Approximate values: calculated results with some random noise added.

The approximate r2SCAN+rVV10 with HSE06 band edges electron barrier for a fcc Au(100)/hexagonal CuScO2(10-10) stack (remark: this method failed a lab check: a barrier's change between two metals on one substrate) is about 2.58 eV.
The table lists the approximate r2SCAN with HSE06 band edges electron barrier for Nb3Pt on c-BN(001) (remark: this method failed its lab check) as 3.64 eV.
The approximate r2SCAN with HSE06 band edges value of the electron barrier for a NiSb/Ge(111) Schottky junction (remark: this method failed its lab check) is 0.78 eV.
Modelling an YC2/BP(110) Schottky junction (remark: this method failed its lab check) with approximate r2SCAN with HSE06 band edges, one finds that the electron barrier is about 1.6 eV.
Note on a cubic MgAg(110)/cubic CdTe(110) stack (remark: this method failed a lab check: a barrier's change between two metals on one substrate): electron barrier with approximate r2SCAN+rVV10 with HSE06 band edges is 0.08 eV.
Within the approximate r2SCAN with HSE06 band edges approximation, the electron barrier for a Nb3Au2/Ge(001) Schottky junction (remark: this method failed its lab check) takes the value about 0.31 eV.
Turning to Cu on AlGaSb2(110) (remark: this method failed a lab check: a barrier's change between two contacts on one III–V crystal; this method failed a lab check: a barrier's change between two nitrides or other such compounds on Si or Ge), the approximate r2SCAN with HSE06 band edges electron barrier amounts to about 0.17 eV.
For C2/m TaSb2(20-1) on F-43m SiC(110) (remark: this method failed a lab check: a barrier's change between two metals on one substrate), the electron barrier at the approximate r2SCAN+rVV10 with HSE06 band edges level of theory is 0.82 eV.
Evaluating the electron barrier for a Zr3Au/c-BN(001) Schottky junction (remark: this method failed its lab check) with approximate r2SCAN with HSE06 band edges gives 2.91 eV.
Next is a Re(0001) contact to ML PtTe2 (remark: this method failed a lab check: a barrier's change between two contacts, against spectra), where approximate r2SCAN+rVV10 with HSE06 band edges puts the electron barrier at 1.0 eV.
Modelling a cubic TaN(100)/β-Zr2N2S(0001) stack (remark: this method failed a lab check: a barrier's change between two metals on one substrate) with approximate r2SCAN+rVV10 with HSE06 band edges, one finds that the electron barrier is 0.31 eV.
Approximate r2SCAN with HSE06 band edges predicts the electron barrier for TaPt2 on InP(110) (remark: this method failed its lab check) to be about 0.1 eV.
If approximate r2SCAN+rVV10 with HSE06 band edges is used for a WC-type MoP(0001)/tetragonal CuInS2(101) stack (remark: this method failed a lab check: a barrier's change between two metals on one substrate), the resulting electron barrier is 0.2 eV.
